Surrogate-model predictions

ML-r2SCAN+rVV10 run on CuS (0001) [P6₃/mmc] on a Pd₂Si (0001) [P6̄2m] substrate finished: work of separation = 1.81 J/m²
ML-r2SCAN+rVV10 run on Mo₂N (001) [I4₁/amd] on a KSnAs (101̄0) [P6₃mc] substrate (remark: this method failed a lab check: work of separation) finished: work of separation = 1.51 J/m²
ML-r2SCAN+rVV10 run on Pd (111) [Fm3̄m] on a Co₂Si (100) [Pnma] substrate finished: work of separation = 4.2 J/m²
ML-r2SCAN+rVV10 run on BiAlO₃ (112̄0) [R3c] on a Ga₂Se₃ (010) [Cc] substrate finished: work of separation = 1.13 J/m²
ML-r2SCAN+rVV10 run on Pm-3m HoMg(100) on P42/n Nb3Si(100) finished: work of separation = 3.3 J/m²
ML-r2SCAN+rVV10 run on Pm-3n Mo3Si(100) on Pnnm FeP2(010) (remark: this method failed a lab check: work of separation) finished: work of separation = 3.61 J/m²
ML-r2SCAN+rVV10 run on PrB₆ (111) [Pm3̄m] on an Al (100) [Fm3̄m] substrate finished: work of separation = 1.44 J/m²
ML-r2SCAN+rVV10 run on R-3c NdAlO3(11-20) on R3c BiAlO3(11-20) finished: work of separation = 3.22 J/m²
ML-r2SCAN+rVV10 run on VFeSb (110) [F4̄3m] on a CuAlTe₂ (110) [I4̄2d] substrate finished: work of separation = 2.02 J/m²
ML-r2SCAN+rVV10 run on Nb₅Se₄ (110) [I4/m] on a Nb₄O₅ (100) [P4₂/nmc] substrate finished: work of separation = 1.95 J/m²
ML-r2SCAN+rVV10 run on WSi₂ (001) [I4/mmm] on a RbCaF₃ (100) [Pm3̄m] substrate (remark: this method failed a lab check: work of separation) finished: work of separation = 0.61 J/m²
ML-r2SCAN+rVV10 run on Mo₂C (101) [Pbcn] on a ScS (100) [Fm3̄m] substrate finished: work of separation = 2.85 J/m²
ML-r2SCAN+rVV10 run on GaAs (100) [F4̄3m] on a SiSe₂ (110) [Ibam] substrate finished: work of separation = 0.34 J/m²
ML-r2SCAN+rVV10 run on CrI₃ (0001) [R3̄] on a LaOF (101) [P4/nmm] substrate finished: work of separation = 0.3 J/m²
ML-r2SCAN+rVV10 run on Cu₂CdSnTe₄ (101) [I4̄2m] on a K₂SO₄ (001) [Pnma] substrate finished: work of separation = 0.21 J/m²
ML-r2SCAN+rVV10 run on Y₂C (0001) [R3̄m] on a HfB₂ (101̄1) [P6/mmm] substrate finished: work of separation = 2.75 J/m²
ML-r2SCAN+rVV10 run on Hf₂Si (211) [I4/mcm] on a RbHoS₂ (0001) [R3̄m] substrate (remark: this method failed a lab check: work of separation) finished: work of separation = 0.29 J/m²
ML-r2SCAN+rVV10 run on YAg (111) [Pm3̄m] on a SnSe₂ (0001) [P3̄m1] substrate (remark: this method failed a lab check: work of separation) finished: work of separation = 3.93 J/m²
ML-r2SCAN+rVV10 run on I-4 Ni3P(100) on Fd-3m LaNi2(111) finished: work of separation = 3.02 J/m²
ML-r2SCAN+rVV10 run on TiSi (110) [Pnma] on a V₂C (110) [Pbcn] substrate finished: work of separation = 4.81 J/m²
ML-r2SCAN+rVV10 run on Fd-3m LuRh2(110) on P42/mnm V8N(100) finished: work of separation = 5.21 J/m²
ML-r2SCAN+rVV10 run on TiW (110) [Fd3̄m] [bcc (110)] on a Ta₅N₆ (0001) [P6₃/mcm] substrate finished: work of separation = 2.7 J/m²
ML-r2SCAN+rVV10 run on Fm-3m LiI(111) on R3m Sb2TeSe2(0001) finished: work of separation = 0.29 J/m²
ML-r2SCAN+rVV10 run on Ama2 Sr2GeSe4(010) on Cmcm CaPtO3(110) finished: work of separation = 1.37 J/m²